Properties predicted by machine learning for materials that may not exist (not calculations):

In6P5 (C2/m) was studied in ML-r2SCAN, where its Drude plasma energy (maximum over directions) equals 3.8 eV.

Sr2Pd2In (C2/c) was studied in ML-r2SCAN, where its Drude plasma energy (maximum over directions) equals 2.9 eV.

Within ML-r2SCAN, Au2AsPt6 (C2/m) is found to have a Drude plasma energy (maximum over directions) of 4.2 eV.

Sn2AuRh2 (P4/mbm) was studied in ML-r2SCAN, where its Drude plasma energy (maximum over directions) equals 4.5 eV.